Rough figures, taken from calculations and perturbed at random

TiO2 (P42/mnm), Hf migration by the vacancy mechanism, rutile, on Ti's site, paired with a vacancy of Ti, charge -4
functional: approximate r2SCAN
migration barrier along [0 0 1]: 2.22 eV

zinc monoxide (ZnO) (P63mc, No. 186), diffusion of interstitial As, wurtzite, q=+3
functional: approximate r2SCAN
remark: In r2SCAN a form with the displaced host atom further from the guest, or the host further rearranged, lies up to 0.4 eV below the lowest compact form
migration energy in the (0 0 1) plane: 0.53 eV

calcium difluoride (CaF2) (Fm-3m, No. 225), (V_{F} + V_{Ca}) complex
functional: approximate HSE06
pairing energy (positive if bound) for E_F = E_v + E_g/2: 1.32 eV

bixbyite diindium trioxide, (H_{i} + V_{In}) complex
functional: approximate HSE06
pairing energy (positive if bound) for neutral defects: 2.17 eV

alpha-Al2O3 (R-3c), C on O's site next to F on O's site
functional: approximate HSE06
remark: C_O–F_O(+7) has rearranged away from the named sites; C_O–F_O(+7) may not be converged; C_O(+6) may not be converged
pairing energy (positive if bound) for p-type limit, E_F = E_v: -2.35 eV

monoclinic zirconium(IV) oxide (P21/c, No. 14), (Ga_{Zr} + C_{O}) complex
functional: approximate HSE06
remark: the host may rearrange around C_O(+4)
pairing energy (positive if bound) for (C_{O}-Ga_{Zr})^3+ from C_{O}^4+ + Ga_{Zr}^-: 3.3 eV

wurtzite gallium mononitride (P63mc, No. 186), (Sn_{Ga} + O_{N}) complex
functional: approximate HSE06
pairing energy (positive if bound) for (O_{N}-Sn_{Ga})^2+ from O_{N}^+ + Sn_{Ga}^+: -1.23 eV

zinc-blende GeSi, (P_{Si} + C_{Si}) complex, atomically ordered alloy
functional: approximate HSE06
remark: C_Si–P_Si(+1) can rearrange into a lower defect; C_Si(0) can rearrange into a lower defect; P_Si(+1) can rearrange into a lower defect
pairing energy (positive if bound) for neutral defects: 0.27 eV

c-elemental silicon, (O_{i} + Se_{Si}) complex
functional: approximate HSE06
double donor level (2+/+) above E_v: 1.07 eV

copper (Cu) (Fm-3m, No. 225), diffusion of interstitial He, fcc
functional: approximate r2SCAN
E_m (3D): 0.55 eV

ZrN (Fm-3m), Pt migration by the vacancy mechanism, rock-salt, on Zr's site, paired with a vacancy of Zr
functional: approximate r2SCAN
E_m (3D): 3.14 eV

2H-tungsten(IV) sulfide (P63/mmc, No. 194), (V_{S} + N_{S}) complex
functional: approximate HSE06
pairing energy (positive if bound) for p-type limit, E_F = E_v: 0.35 eV

ferroelectric orthorhombic hafnium(IV) oxide, (V_{O} + Mg_{Hf}) complex
functional: approximate HSE06
pairing energy (positive if bound) for (Mg_{Hf}-V_{O})^4- from Mg_{Hf}^2- + V_{O}^2-: -0.4 eV

monoclinic gallium sesquioxide, (N_{O} + C_{O}) complex
functional: approximate HSE06
pairing energy (positive if bound) for n-type limit, E_F = E_c: 0.97 eV

boron nitride (BN) (P63/mmc, No. 194), diffusion of interstitial C, hexagonal, q=0, unpaired electrons: 2
functional: approximate r2SCAN
migration energy in the (0 0 1) plane: 0.77 eV

carbon (C) (Fd-3m, No. 227), (S_{C} + P_{C}) complex
functional: approximate HSE06
double donor level (2+/+) above E_v: 1.69 eV

argutite (germanium(IV) oxide), (N_{O} + As_{Ge}) complex
functional: approximate HSE06
pairing energy (positive if bound) for (As_{Ge}-N_{O})^+ from As_{Ge}^+ + N_{O}^0: 0.21 eV

magnesium monoxide (MgO) (Fm-3m, No. 225), (V_{O} + Ti_{Mg}) complex
functional: approximate HSE06
pairing energy (positive if bound) for (Ti_{Mg}-V_{O})^3+ from Ti_{Mg}^2+ + V_{O}^+: -1.12 eV

zinc-blende gallium monoarsenide (F-43m, No. 216), (O_{As} + As_{Ga}) complex
functional: approximate HSE06
remark: at or just beyond a band edge in HSE06
transition level (-/3-) above E_v: 1.53 eV

α-quartz SiO2 (P3221), N on O's site next to a vacancy of O
functional: approximate HSE06
remark: N_O–v_O(+1) has rearranged away from the named sites; N_O–v_O(0) has rearranged away from the named sites
donor level (+/0) above E_v: 3.83 eV

β-trisilicon tetranitride, (V_{N} + O_{N}) complex
functional: approximate HSE06
remark: O_N–v_N(+4) may not be converged; at or just beyond a band edge in HSE06
transition level (4+/2+) below E_c: 5.84 eV

2H-tungsten(IV) selenide (P63/mmc, No. 194), (V_{W} + N_{Se}) complex
functional: approximate HSE06
pairing energy (positive if bound) for E_F = E_v + E_g/2: -0.22 eV

4H-carborundum, vanadium-for-Si substitution adjacent to a B-for-C substitution
functional: approximate HSE06
pairing energy (positive if bound) for neutral defects: 1.61 eV

tin(IV) oxide (SnO2) (P42/mnm, No. 136), migration of the F_{O}–V_{O} pair, rutile, q=+3
functional: approximate r2SCAN
remark: The guest and the vacancy have formal charges of one sign, so they may repel, and be kept together only by the definition
E_m (3D): 1.68 eV

wurtzite AlN (P63mc), C on N's site next to interstitial H
functional: approximate HSE06
pairing energy (positive if bound) for (C_{N}-H_{i})^+ from C_{N}^0 + H_{i}^+: 1.12 eV

hafnon (hafnium(IV) silicate), (V_{O} + Al_{Si}) complex
functional: approximate HSE06
pairing energy (positive if bound) for neutral defects: 3.51 eV

tin(II) oxide (SnO) (P4/nmm, No. 129), diffusion of interstitial W, tetragonal, q=+3, unpaired electrons: 1
functional: approximate HSE06
remark: r2SCAN's barrier changed by +0.41 eV from the smaller supercell to the larger, so it may not be converged in the cell's size
migration energy in the (0 0 1) plane: 1.97 eV

aluminium arsenide (AlAs) (F-43m, No. 216), diffusion of interstitial Ta, zinc-blende, q=+2, unpaired electrons: 3
functional: approximate r2SCAN
remark: If the spin changes on the way, to 1 unpaired electrons, the barrier in r2SCAN could be as low as 2.27 eV; If the spin changes on the way, to 1 unpaired electrons, the barrier in HSE06 could be as low as 2.34 eV
E_m (3D): 2.47 eV

diamond-cubic germanium (Fd-3m, No. 227), (V_{Ge} + Ga_{Ge}) complex
functional: approximate HSE06
pairing energy (positive if bound) for (Ga_{Ge}-V_{Ge})^2- from Ga_{Ge}^- + V_{Ge}^-: -0.3 eV

hexagonal La2O3 (P-3m1), F on O's site next to Si on La's site
functional: approximate HSE06
remark: a level of F_O(0) may be missing
pairing energy (positive if bound) for neutral defects: 1.07 eV

boron monoarsenide (BAs) (F-43m, No. 216), diffusion of interstitial Na, zinc-blende, q=+1
functional: approximate HSE06
E_m (3D): 2 eV

hafnium zirconate (HfZrO4) (Pc, No. 7), (V_{Zr} + W_{Hf}) complex, atomically ordered alloy
functional: approximate HSE06
remark: some electrons of W_Hf–v_Zr(-7) may be the host's own; W_Hf–v_Zr(-7) may not be converged; a level of W_Hf–v_Zr may be missing
transition level (4-/7-) above E_v: 5.82 eV